Q: What does ML-r2SCAN+rVV10 give for LiBaInCl6 (P312)?
A: The m_e* is 0.9 m_0.

Q: What does ML-r2SCAN+rVV10 give for Al2SiPoSeS (P31c)?
A: The m_e* is 0.4 m_0.

Q: What does ML-r2SCAN meta-GGA give for Bi4Ge3O12 (I-43d)?
A: The m_e* is 2.1 m_0.

Q: What does ML-r2SCAN meta-GGA give for K2RbAsO4 (P21/m)?
A: The m_e* is 0.5 m_0.